To the reader: each result here is what a machine-learned model estimates the named functional would give, not a calculation or measurement. Some random noise has been added.

The ML-estimated r2SCAN data give the segregation energy (final minus initial energy as the dopant leaves the semiconductor interior for the best interface site) for the Pt_i defect located at the Ge(001)/CoSi2 boundary (remark: an idealized interface) as about -2.18 eV.
Within ML-estimated HSE06, the neutral-interstitial binding energy for germanium containing an interstitial Mo atom attached to a dopant-vacancy complex of composition In3V comes to 2.3 eV.
Our ML-estimated HSE06 estimate of the pair stabilization energy (energy saved by combining two neutral defects into a neutral complex) for a single As vacancy immediately neighbouring Ag occupying one B site in BAs is about 3.8 eV.
The ML-estimated HSE06 number for the pairing energy (isolated neutral defects minus neutral pair, positive if bound) of substitutional C on the O site immediately neighbouring C occupying one O site in orthorhombic Si2N2O is 3.5 eV.
For Sb on the Si sublattice in the interfacial region of ScB12/Si(001) (remark: an idealized interface), the ML-estimated r2SCAN minimum segregation energy (interface minus semiconductor interior, at the most favourable site) is -1.1 eV.
In the case of the In(101)-on-Sr-ended cubic perovskite-type SrMoO3(001) interface carrying Cl impurities at 5.1e14 cm⁻² (remark: this method has passed no lab check, and failed one on pairs that react), the interfacial work of separation (both surfaces relaxed, impurity retained by the one that binds it more strongly) from ML-estimated r2SCAN+rVV10 is about 0.2 J/m².
Q: What is the ML-estimated r2SCAN interfacial segregation energy for S on the Si sublattice sitting between the VGe2 film and the Si(001) surface (remark: an idealized interface)? A: about -2.4 eV.
The ML-estimated HSE06 neutral binding energy (referenced to the two isolated neutral defects, positive if pairing is favoured) for a pair of adjacent defects in rutile TiO2 comprising a single N atom replacing O and an empty Ti lattice site is about 3.2 eV.
Result for H at a site normally held by Si and In on the Ge sublattice on neighbouring sites in SiGe (remark: all defects neutral), ML-estimated HSE06 level, defect-defect binding energy: 1.65 eV.
Here the pairwise binding energy for Mo occupying one Y site adjacent to an interstitial N atom in bixbyite Y2O3 (remark: all defects neutral) is given by ML-estimated HSE06 as 3.1 eV.
Property: defect-pair binding energy; system: W occupying one Al site with substitutional P on the Al site as its nearest neighbour in θ-Al2O3 (remark: all defects neutral); ML-estimated HSE06 value: -0.20 eV.
Within the ML-estimated r2SCAN+rVV10 approximation, the relaxed separation energy per unit area for the Pd(001)/β-silicon nitride-type Si3N4(0001) junction incorporating B at an areal density of 12.0 nm^-2 (remark: this method failed its lab check) takes the value about 2.9 J/m2.
